ML estimates.

ML-HSE run on KScCl4 (space group Pbcn) finished: linear birefringence = 0.034